Estimated by a model fitted to DFT

[ML-predicted r2SCAN+rVV10] R32 Ni3Se2(11-20) on Fm-3m PbS(100) (remark: this method failed a lab check: work of separation): ideal work of separation (W_sep) = 1.8 J m-2
[ML-predicted r2SCAN+rVV10] Fe2B(101) [I4/mcm] deposited on Ca2SnO4(010) [Pbam] (remark: this method failed a lab check: work of separation): ideal work of separation (W_sep) = 2.2 J m-2
[ML-predicted r2SCAN+rVV10] ZrRh3(110) [Pm-3m] deposited on Ba3V2O8(0001) [R-3m] (remark: this method failed a lab check: work of separation): ideal work of separation (W_sep) = 1.1 J m-2
[ML-predicted r2SCAN+rVV10] WSi2(001) [I4/mmm] deposited on Pd3Sn(100) [Pm-3m]: ideal work of separation (W_sep) = 4.3 J m-2